Predictions of a model fitted to DFT for possibly hypothetical materials (not calculations)

[ML-r2SCAN+rVV10 with HSE06 band edges] Ru(0001) on a Ga2O3(11−20) (corundum structure) substrate: Schottky barrier Φn = 1.08 eV
[ML-r2SCAN+rVV10 with HSE06 band edges] Pd(111) on a KCl(110) (rock salt type) substrate: Schottky barrier Φn = 3.06 eV
[ML-r2SCAN+rVV10 with HSE06 band edges] Au(001) on CuAlO2(01−12) (delafossite structure): Schottky barrier Φn = 1.96 eV
[ML-r2SCAN+rVV10 with HSE06 band edges] Au(111) on a LaAlO3(10−14) (rhombohedral perovskite type) substrate: Schottky barrier Φn = 2.15 eV
[ML-r2SCAN+rVV10 with HSE06 band edges] CuZn(110) on a TiO2(001) (anatase structure) substrate: Schottky barrier Φn = 0.16 eV
[ML-r2SCAN+rVV10 with HSE06 band edges] TiN(001) on a SrHfO3(001) (orthorhombic perovskite type) substrate: Schottky barrier Φn = 1.29 eV
[ML-r2SCAN+rVV10 with HSE06 band edges] CoAl(110) on a MgAl2O4(001) (spinel type) substrate: Schottky barrier Φn = 3.35 eV
[ML-r2SCAN+rVV10 with HSE06 band edges] Co(0001) on Sr-ended SrHfO3(101) (orthorhombic perovskite structure): Schottky barrier Φn = 2.34 eV